We used a machine-learned model to estimate what the named method would give for every value below; these are not calculations or measurements. Some random noise has been added.

The ML-hybrid DFT (HSE06) prediction for the trapping energy (energy released when the neutral cluster binds one more neutral interstitial) of the Fe interstitial added to a single BiV defect in α-germanium is 2.8 eV.
ML-hybrid DFT (HSE06) puts the E_b for neutral defects (positive = bound) for interstitial Li next to interstitial Pd in zinc-blende SiGe (F-43m, an ordered alloy) at 1.26 eV.
For Co on Si's site next to interstitial Ru in zinc-blende SiGe (F-43m, an ordered alloy), ML-hybrid DFT (HSE06) gives the association energy for neutral defects (positive if bound) as about 1.9 eV.
Property: interstitial trapping energy (energy before capture minus energy after, neutral charge states throughout); system: the complex formed when the Hf_i defect joins a dopant-vacancy complex of composition Ge4V in diamond cubic Si; ML-hybrid DFT (HSE06) value: 3.2 eV.
[ML-hybrid DFT (HSE06)] The interstitial binding energy (relative to the existing neutral cluster and a distant neutral interstitial, positive if bound) for the complex formed when the Nb_i defect joins the Te2V complex in diamond-cubic Ge (Fd-3m) is 2.6 eV.
